Estimates from a network trained on simulations for materials that may not exist (not first-principles results)

Formula, Space group, Theory, Average linear CTE at 300 K (r2SCAN) [ppm/°C]
orthorhombic AcDy2B3O9, No. 35, "ML-r2SCAN+rVV10, quasi-harmonic to first order", 6.5
triclinic SrMg2Si2H10C11O11, No. 2, "ML-r2SCAN, quasi-harmonic to first order", 12.8
cubic Al3Ge, No. 221, "ML-r2SCAN+rVV10, quasi-harmonic to first order", 23.5
tetragonal CuHg2BS4, No. 82, "ML-r2SCAN, quasi-harmonic to first order", 9.6